Crystal & Symmetry & Case & Theory & Remark & Result \\
\hline
MnCdGeO$_{4}$ & P4$_{1}$22, no. 91 & (210)-oriented surface & ML-r²SCAN+U & - & ionization potential 5.02 eV \\
ZrOsP & P-62m & (10-10) surface & ML-DFT-r2SCAN & - & adsorption energy of CO calculated with the r²SCAN functional -2.50 eV \\
Y2O3 & R-3c & Zr on Y's site & ML-DFT-HSE06 & further charges may be stable & (1+/0) donor level above the valence band 5.36 eV \\
a-SiO$_{2}$/a-HfO$_{2}$ heterostructure with a ternary oxide interlayer of 75 cation% Ti and 25 cation% Na & - & - & ML-DFT-r2SCAN & a learned potential made the glass; this method failed a lab check; the HfO2 is largely crystalline & threshold voltage shift ΔV$_{th}$ -0.597 V \\